Output of a DFT surrogate for possibly hypothetical materials:

[ML-PBEsol+U] Mn3Y5O12 (P1) (remark: without LO-TO splitting): highest zone-center phonon frequency = 648 cm⁻¹
[ML-r²SCAN+rVV10] zirconia(110) (P21/c) with a niobium gallium carbide (0001) (P63/mmc) overlayer (remark: this method failed a lab check): work of separation = 2.04 J/m²
[ML-r2SCAN meta-GGA] Ca2Li2SiTe (P21/c): electronic permittivity by r2SCAN = 9.7
[ML-r2SCAN meta-GGA] YCuF5(01-1) surface (P-1), from the bulk band edges: ionization potential = 7.48 eV
[ML-r2SCAN meta-GGA] amorphous Si79Ta21 oxynitride with 35% N (remark: a learned potential made the glass): formation energy = -2.15 eV/atom
[ML-r²SCAN+rVV10] barium orthotitanate (10-1) (P21/c) with an InGaSb2(100) (P-4m2) [zincblende (110)] overlayer (remark: this method failed a lab check): work of separation = 0.80 J/m²
[ML-r²SCAN+rVV10 with HSE06 band edges] Zn4Cd8Te3Se6S3 (R3m), Te on S's site, in the growth that favours it most (remark: further charges may be stable): formation energy with Fermi level in mid gap = -0.10 eV
[ML-r²SCAN+U and HSE06] NiBeSiO4 (Pnma): static dielectric constant = 6.8
[ML-r2SCAN meta-GGA] Ti4C3Bi(0001) surface (R-3m): work function = 4.74 eV
[ML-r²SCAN+rVV10] ML tungsten disulfide/chromium(110) interface: unrelaxed work of separation = 1.73 J/m²
[ML-r2SCAN meta-GGA] PbBeGeO4 (Cm): electronic permittivity = 3.89
[ML-r2SCAN meta-GGA] CuTiTaGe2 (P-1): estimated band gap = 0.00 eV